formula; method; remark; result
rhombohedral ZnPdF6(0001) grown on cubic lanthanum phosphide (100); ML-r2SCAN+rVV10 with HSE06 band edges; -; barrier height for holes going from ZnPdF6 to LaP -3.20 eV
hexagonal molybdenum ditelluride (0001) grown on rhombohedral RbPrSe2(10-14), fit 2; ML-r2SCAN+rVV10 with HSE06 band edges; 4f levels left out; barrier height for holes going from MoTe2 to RbPrSe2 0.01 eV
P-3m1 BaMg2P2(0001) on P42/mnm MgF2(100); ML-r2SCAN+rVV10 with HSE06 band edges; -; barrier height for holes going from BaMg2P2 to MgF2 6.58 eV
cubic gadolinium oxide (110) grown on orthorhombic barium carbonate (101); ML-r2SCAN+rVV10 with HSE06 band edges; 4f levels left out; barrier height for holes going from Gd2O3 to BaCO3 0.86 eV
silica(101) [I-42d] grown on rhombohedral RbTbS2(10-14); ML-r2SCAN+rVV10 with HSE06 band edges; 4f levels left out; barrier height for holes going from SiO2 to RbTbS2 -3.34 eV
tetragonal calcium molybdate (112) grown on cubic germanium telluride (110); ML-r2SCAN+rVV10 with HSE06 band edges; -; barrier height for holes going from CaMoO4 to GeTe -4.35 eV
rhombohedral KNdTe2(10-11) grown on trigonal hafnium disulfide (0001); ML-r2SCAN+rVV10 with HSE06 band edges; 4f levels left out; barrier height for holes going from KNdTe2 to HfS2 1.50 eV
tetragonal Ca2ZnN2(001) grown on hexagonal InGaO3(0001); ML-r2SCAN+rVV10 with HSE06 band edges; -; barrier height for holes going from Ca2ZnN2 to InGaO3 3.55 eV
cubic strontium chloride (111) grown on tetragonal magnesium fluoride (100); ML-r2SCAN+rVV10 with HSE06 band edges; -; barrier height for holes going from SrCl2 to MgF2 3.27 eV
cubic boron phosphide (111)B grown on orthorhombic calcium scandate (001); ML-r2SCAN+rVV10 with HSE06 band edges; -; barrier height for holes going from BP to CaSc2O4 3.30 eV
orthorhombic germanium selenide (100) grown on orthorhombic lanthanum gallate (100); ML-r2SCAN+rVV10 with HSE06 band edges; -; barrier height for holes going from GeSe to LaGaO3 3.29 eV
orthorhombic ScAlN2(110) [wurtzite (10-10)] grown on cubic zinc diselenide (100); ML-r2SCAN+rVV10 with HSE06 band edges; -; barrier height for holes going from ScAlN2 to ZnSe2 -1.43 eV
cubic strontium chloride (111) grown on rhombohedral chromium(III) chloride (0001); ML-r2SCAN+rVV10 with HSE06 band edges; -; barrier height for holes going from SrCl2 to CrCl3 0.46 eV
monoclinic Ba3As14(010) grown on orthorhombic scandium(III) selenide (001); ML-r2SCAN+rVV10 with HSE06 band edges; -; barrier height for holes going from Ba3As14 to Sc2Se3 -0.12 eV
cubic rubidium hydride (110) grown on orthorhombic barium titanate (100); ML-r2SCAN+rVV10 with HSE06 band edges; -; barrier height for holes going from RbH to BaTiO3 1.22 eV
R-3 MgTiO3(10-14) on Ia-3 Gd2O3(110); ML-r2SCAN+rVV10 with HSE06 band edges; 4f levels left out; barrier height for holes going from MgTiO3 to Gd2O3 -0.88 eV